Rough figures, taken from calculations and perturbed at random

{"formula": "diamond cubic Si", "sg": "Fd-3m, no. 227", "case": "carbon-sulfur pair (C_{i}–S_{Si})", "xc": "approximate HSE06", "remark": "S_Si–C_i(0) can rearrange into a lower defect; S_Si–C_i(0) has rearranged away from the named sites; S_Si–C_i can rearrange into a lower defect", "(0/+1) donor level below the conduction band [eV]": 0.47}
{"formula": "Si2N2O", "sg": "Cmc21, no. 36", "case": "fluorine-fluorine pair (F_{O}–F_{O})", "xc": "approximate HSE06", "(-2/0) transition level below the conduction band [eV]": 2.02}
{"formula": "β-Ga2O3", "sg": "C2/m, no. 12", "case": "zinc-beryllium pair (Zn_{Ga}–Be_{Ga})", "xc": "approximate HSE06", "(-2/-1) double acceptor level below the conduction band [eV]": 2.3}
{"formula": "B3 AlAs", "case": "vacancy-oxygen pair (Va_{As}–O_{As})", "xc": "approximate HSE06", "remark": "the host may rearrange around O_As–v_As(+1); the host may rearrange around O_As–v_As(0); O_As–v_As can rearrange into a lower defect", "(0/+1) donor level below the conduction band [eV]": 0.9}